Formula & Symmetry & Functional & Result \\
\hline
Y2MnTeSe3 & P32 & ML-r²SCAN and PBEsol+U & optical dielectric constant 8.4 \\
LuZnGaO4 & P2/m & ML-r²SCAN & high-frequency dielectric constant ε$_{∞}$ (r2SCAN) 3.91 \\
K$_{5}$NpO$_{6}$ & C2/m & ML-r²SCAN & optical dielectric constant 3.14 \\
ordered BaMg$_{0.5}$Zn$_{3.5}$Se$_{2.5}$S$_{2.5}$ & Cmm2 & ML-r²SCAN and r²SCAN+rVV10 & optical dielectric constant 5.60 \\
Ba$_{2}$PdO$_{4}$ & Pbam & ML-r²SCAN & optical dielectric constant 5.87 \\
barium calcium tungstate (Ba$_{2}$CaWO$_{6}$) & C2/m & ML-r²SCAN & high-frequency dielectric constant ε$_{∞}$ (r2SCAN) 4.20 \\
K$_{7}$I$_{8}$ & C2 & ML-r²SCAN & optical dielectric constant 2.85 \\
YIn(AsO4)2 & I-4m2 & ML-r²SCAN and HSE06 & optical dielectric constant 3.40 \\
LaZnPO & P4/nmm & ML-r²SCANh & optical dielectric constant 7.76 \\
Sr5SnS3O15 & P-3m1 & ML-HSE06 & optical dielectric constant 3.02 \\
In$_{2}$Te$_{4}$O$_{11}$ & P2$_{1}$/c & ML-r²SCANh & optical dielectric constant 4.14 \\
Nb$_{2}$SiO$_{4}$ & Fd$\bar{3}$m & ML-r²SCAN+U and HSE06 & optical dielectric constant 7.02 \\
YGaO$_{2}$Se & Cmc2$_{1}$ & ML-r²SCAN & high-frequency dielectric constant ε$_{∞}$ (r2SCAN) 4.99 \\
Rb$_{3}$AcBi$_{2}$O$_{6}$ & Cc & ML-r²SCAN & optical dielectric constant 3.46 \\
Mg$_{3}$NiO$_{4}$ & R$\bar{3}$m & ML-r²SCAN & optical dielectric constant 3.57 \\
MgMnNb(PO$_{4}$)$_{3}$ & Cc & ML-PBEsol+U & optical dielectric constant 3.35 \\
BeGeS$_{2}$ & I$\bar{4}$2d & ML-r²SCAN & high-frequency dielectric constant ε$_{∞}$ (r2SCAN) 8.1 \\
AgMgGaTe$_{3}$ & C222$_{1}$ & ML-r²SCAN & optical dielectric constant 7.63 \\
MgCdCoH$_{4}$ & P1 & ML-HSE06 & optical dielectric constant 7.46 \\
CaDy$_{2}$Te$_{4}$ & P2/m & ML-r²SCAN & high-frequency dielectric constant ε$_{∞}$ (r2SCAN) 7.33 \\
Lu2MgS4 & Fd-3m & ML-r²SCAN & high-frequency dielectric constant ε$_{∞}$ (r2SCAN) 5.03 \\
potassium metagallate (KGaO$_{2}$) & R$\bar{3}$m & ML-HSE06 & optical dielectric constant 3.33 \\
SrLi$_{4}$TaBiSe$_{7}$ & P2$_{1}$/m & ML-r²SCAN and r²SCAN+rVV10 & optical dielectric constant 7.94 \\
Rb2NaBiF6 & Fm-3m & ML-r²SCAN & optical dielectric constant 2.25 \\